Surrogate-model predictions

CoAl(110) on WB(110) (α-MoB structure)
functional: surrogate r2SCAN+rVV10
remark: this method has passed no lab check, and failed one on pairs that react
ideal work of separation: 3.92 J/m²

Ta-terminated Ta2N(10−11) (ε-Fe2N type)/Fe(110) interface
functional: surrogate r2SCAN+rVV10
remark: this method has passed no lab check, and failed one on pairs that react
ideal work of separation: 4.91 J/m²

Zr2Ni(211) on top of InSe(0001) [P6_3/mmc]
functional: surrogate r2SCAN+rVV10
remark: this method failed a lab check: work of separation
ideal work of separation: 2.44 J/m²

C2/m Pt3Si(11-1) on Pnma LaBO3(011)
functional: surrogate r2SCAN+rVV10
remark: this method failed a lab check: work of separation
ideal work of separation: 1.07 J/m²

Li(100) on top of NdPt2(100)
functional: surrogate r2SCAN+rVV10
ideal work of separation: 2.4 J/m²

Bi4O7(010) on top of KTbS2(0001)
functional: surrogate r2SCAN+rVV10
ideal work of separation: 0.95 J/m²

Y2BiO2(103) on top of MoB(001)
functional: surrogate r2SCAN+rVV10
ideal work of separation: 1.82 J/m²

LaSn3(111) on top of Li2S(111)
functional: surrogate r2SCAN+rVV10
remark: this method failed a lab check: work of separation
ideal work of separation: 0.51 J/m²

CrB4(101) on top of Ir(100)
functional: surrogate r2SCAN+rVV10
ideal work of separation: 5.11 J/m²

LiPd(10-11) on top of W2C(101)
functional: surrogate r2SCAN+rVV10
ideal work of separation: 3.29 J/m²

TaB2(0001) on top of Re(10-10)
functional: surrogate r2SCAN+rVV10
ideal work of separation: 6.2 J/m²

F-43m CdSe(110) on Pnma LaCrO3(001)
functional: surrogate r2SCAN+rVV10
ideal work of separation: 0.86 J/m²

Ca-terminated CaTiO3(010) (orthorhombic perovskite type)/Ti(0001) interface
functional: surrogate r2SCAN+rVV10
remark: this method failed a lab check: a work of adhesion's change between two substrates
ideal work of separation: 1.86 J/m²

P63/mmc NbSe2(0001) on F-43m ZnTe(110)
functional: surrogate r2SCAN+rVV10
remark: this method failed a lab check: work of separation
ideal work of separation: 0.25 J/m²

Tb(10-11) on top of Al(100)
functional: surrogate r2SCAN+rVV10
ideal work of separation: 2.51 J/m²

hexagonal NbN(10-10) on top of SrZn2As2(10-11)
functional: surrogate r2SCAN+rVV10
remark: this method failed a lab check: work of separation
ideal work of separation: 0.79 J/m²

P63/mmc NiSb(10-10) on Cmcm ZrSi2(010)
functional: surrogate r2SCAN+rVV10
ideal work of separation: 2.11 J/m²

P6/mmm FeSn(20-21) on Fm-3m Ir(110)
functional: surrogate r2SCAN+rVV10
ideal work of separation: 3.83 J/m²

Pm-3m TmIn3(100) on C2/m Nb2Se(100)
functional: surrogate r2SCAN+rVV10
ideal work of separation: 1.69 J/m²

PtSb(10-10) on top of PbClF(001)
functional: surrogate r2SCAN+rVV10
remark: this method failed a lab check: work of separation
ideal work of separation: 0.28 J/m²

SrPd5(11-21) on top of Ti2GaC(0001)
functional: surrogate r2SCAN+rVV10
ideal work of separation: 4.35 J/m²

P21212 Pd7Se4(100) on Cmcm ZrSi(010)
functional: surrogate r2SCAN+rVV10
ideal work of separation: 2.75 J/m²

Pm-3m NdZn(110) on F-43m CdTe(110)
functional: surrogate r2SCAN+rVV10
remark: this method failed a lab check: work of separation
ideal work of separation: 1.4 J/m²

Al(100) on top of Ba2ZnN2(001)
functional: surrogate r2SCAN+rVV10
remark: this method failed a lab check: work of separation
ideal work of separation: 1.18 J/m²